Machine-learning estimates, not calculations

{"compound": "4H-CSi", "space_group": "P63mc, hexagonal", "system": "substitutional Be impurity at the Si site next to a substitutional Co impurity at the Si site (Be_Si–Co_Si)", "method": "ML-predicted HSE06", "binding energy (positive if they attract) (Be_Si(-2) + Co_Si(-1) → Be_Si–Co_Si(-3)) [eV]": -0.76}
{"compound": "NTi", "system": "Au–vacancy pair moving on the N sublattice", "method": "estimated r²SCAN", "migration barrier [eV]": 3.67}
{"compound": "diamond-cubic Ge", "space_group": "Fd-3m", "system": "I on Ge's site next to interstitial K", "method": "ML-HSE06", "remark": "shallow levels aren't counted", "transition level below conduction band (+1/0) [eV]": 0.14}
{"compound": "InP", "system": "substitutional Ti impurity at the In site next to a substitutional Zn impurity at the In site (Ti_In–Zn_In)", "method": "estimated HSE06", "remark": "shallow levels aren't counted", "transition level above valence band (0/-1) [eV]": 1.32}
{"compound": "Rh", "system": "P–vacancy pair moving on the Rh sublattice", "method": "ML-r²SCAN", "migration barrier [eV]": 1.2}
{"compound": "ZnTe", "space_group": "F-43m", "system": "As migration by the interstitial mechanism, zinc-blende, charge +1", "method": "ML-estimated r²SCAN", "migration barrier [eV]": 0.54}
{"compound": "HfZrO4", "space_group": "Pc", "system": "Ge on Zr's site next to O on Zr's site, an ordered alloy", "method": "ML-predicted HSE06", "remark": "shallow levels aren't counted", "transition level below conduction band (+2/+1) [eV]": 4.27}
{"compound": "rutile GeO2", "system": "Fe diffusing interstitially, q=+2", "method": "surrogate r²SCAN", "migration barrier [eV]": 0.67}
{"compound": "cubic O3Y2", "space_group": "Ia-3, cubic", "system": "H at an interstitial site next to Mn at an interstitial site (H_i–Mn_i)", "method": "ML-HSE06", "binding energy (positive if they attract) (between neutral defects) [eV]": 2.63}
{"compound": "diamond cubic Si", "space_group": "Fd-3m", "system": "Pt on Si's site next to interstitial Si", "method": "ML-HSE06", "remark": "shallow levels aren't counted", "transition level above valence band (+1/0) [eV]": 0.42}
{"compound": "wurtzite BeO", "system": "substitutional C impurity at the O site next to a substitutional Ca impurity at the Be site (C_O–Ca_Be)", "method": "ML-HSE06", "remark": "shallow levels aren't counted", "transition level above valence band (+3/+2) [eV]": 1.46}
{"compound": "zinc-blende SiGe", "space_group": "F-43m", "system": "B on Ge's site next to Zn on Ge's site, an ordered alloy", "method": "ML-predicted HSE06", "binding energy (positive if they attract) (B_Ge(-1) + Zn_Ge(-2) → B_Ge–Zn_Ge(-3)) [eV]": -0.54}
{"compound": "GaN", "system": "substitutional Fe impurity at the Ga site next to Cl at an interstitial site (Fe_Ga–Cl_i)", "method": "ML-HSE06", "binding energy (positive if they attract) (Fe_Ga(0) + Cl_i(+1) → Fe_Ga–Cl_i(+1)) [eV]": 0.38}
{"compound": "ordered crystalline GaInO4Zn", "system": "Mn diffusing interstitially, q=0", "method": "ML-estimated HSE06", "migration barrier [eV]": 0.45}
{"compound": "o-HfO2", "space_group": "Pca21, orthorhombic", "system": "substitutional Be impurity at the Hf site next to a substitutional W impurity at the Hf site (Be_Hf–W_Hf)", "method": "estimated HSE06", "binding energy (positive if they attract) (Be_Hf(-1) + W_Hf(+2) → Be_Hf–W_Hf(+1)) [eV]": 0.89}
{"compound": "hexagonal BN", "system": "substitutional Mg impurity at the B site next to F at an interstitial site (Mg_B–F_i)", "method": "ML-predicted HSE06", "binding energy (positive if they attract) (between neutral defects) [eV]": 2.95}